A fitted model's guesses for possibly hypothetical materials (not first-principles results).

Mn₂GeO₅ in C2/c, (101̄) slab, from the bulk band edges / ML-HSE06 / ionization energy: 7.36 eV
amorphous ZrO₂–La₂O₃–Bi₂O₃ (62.1 mol% ZrO₂, 29.7 mol% La₂O₃, 8.3 mol% Bi₂O₃) / ML-r2SCAN with HSE06's shift (remark: a learned potential made the glass; this method failed a lab check) / estimated Tauc gap: 4.18 eV
zirconium carbide (100)/1L-BiOCl contact / ML-r2SCAN+rVV10 / unrelaxed work of separation: 0.39 J/m²
strontium(001)/V-terminated trivanadium silicide (111) interface / ML-r2SCAN+rVV10 (remark: this method failed a lab check) / work of separation: 1.70 J/m²
La₂Ac₂RuHg₂ in C2/m / ML-r2SCAN / bulk modulus: 39.9 GPa
amorphous Se₆₃As₁₇Sb₁₁Ge₅S₄ / ML-r2SCAN+D3 (remark: a learned potential made the glass) / estimated gap without tail states: 1.57 eV
titanium dioxide in P4₂/mnm, Al substitutional on Ti (AlTi) / ML-r2SCAN with HSE06 band edges (remark: further charges may be stable) / transition level above valence band (0/-1): 0.35 eV
amorphous Se75La19Ti6 oxide / ML-HSE06 (remark: a learned potential made the glass) / estimated gap with tail states: 4.34 eV
SrSn₅Te₆ in C2/m / ML-HSE06 / estimated band gap: 0.68 eV
SrRu₂Ga₂B in P4/mmm / ML-r2SCAN / plasma frequency: 3.63 eV
RbCd₄Sb₃Se₆I₃Br₃ in Pnma, Sb antisite on the Cd site (SbCd), in the growth regime where the defect forms most readily / ML-r2SCAN with HSE06 band edges (remark: further charges may be stable) / formation energy with Fermi level in mid gap: 0.46 eV
KGaGeSe4 in Pnnm / ML-r2SCAN+rVV10 / bulk modulus: 19.9 GPa
Hf4Be2GaAsN2 in R-3m / ML-r2SCAN / phonon-limited resistivity at 300 K: 31.1 μΩ cm
Fe₂O(TiO₃)₂ in C2/c / ML-r2SCAN+U+rVV10 / mean electron mass: 13.8 m_e
amorphous SiO₂–La₂O₃ (67.5 mol% SiO₂, 32.5 mol% La₂O₃) / an ML model of a learned potential / density: 4.50 g/cm³
Ca₄In₃Au in P4/mmm / ML-r2SCAN / plasma frequency: 5.80 eV
monolayer BiOBr on 1T-TaS2 / ML-r2SCAN+rVV10 / unrelaxed work of separation: 0.24 J/m²
Cu2ZnGeSe4 in I-42m, Zn on Cu's site / ML-HSE06 (remark: further charges may be stable) / transition level above valence band (+1/0): 0.81 eV
iridium diphosphide in Pbca, Se substitutional on P (SeP) / ML-HSE06 (remark: further charges may be stable) / transition level above valence band (+1/0): 1.22 eV
FeV₄Zn₂Ge in Immm / ML-HSE06 / estimated band gap: 0.00 eV
Hf3TiO8 in C2/m, (010) surface / ML-r2SCAN+U / ionization energy: 7.59 eV
ZnTaNbO₆ in C2/c / ML-r2SCAN / static permittivity: 31.9
interface between Sr₃Ba and a-HfO₂ / ML-r2SCAN (remark: a learned potential made the glass; this method failed a lab check) / effective work function: 3.23 eV
zirconium diarsenide in Fd3̄m, As/Zr site exchange, charge: 0 / ML-r2SCAN / energy to exchange two nearby atoms: 3.31 eV
interface of In₀.₁₂₅Al₀.₃₇₅Ga₀.₅As₀.₅₆₂₅Sb₀.₄₃₇₅ with In₀.₂₅Al₀.₇₅P, pseudomorphic on ZnSe(110) / ML-HSE06+SOC (remark: this method failed a lab check) / electron barrier from the first layer into the second: -0.07 eV
Mo3GaMn5 in C2, (001) surface / ML-r2SCAN / adsorption energy of H by r2SCAN: -0.82 eV
PaTaTl₂Cu₂Te₈ in Pm, neutral Pa vacancy (VPa), under protactinium-rich conditions / ML-r2SCAN+rVV10 / defect formation energy: 4.83 eV
Ba₂CuO₂Cl in R3̄m, (101̄1) slab / ML-r2SCAN+rVV10 / ionization energy: 3.55 eV
CdMn3Cr8O16 in P-4m2 / ML-r2SCAN+U / bulk modulus: 187 GPa
Lu₁₅Co₁₆Rh₁₇ in F4̄3m / ML-r2SCAN / estimated band gap: 0.00 eV
Ca₆GaN₅ in P6₃/mcm, Pr substitutional on Ca (PrCa) / ML-r2SCAN with HSE06 band edges (remark: further charges may be stable; 4f levels left out) / transition level above valence band (+1/0): 1.58 eV
monolayer MoSe2 on Ag(110) / ML-r2SCAN+rVV10 with HSE06 band edges (remark: this method failed a lab check) / electron barrier: 0.44 eV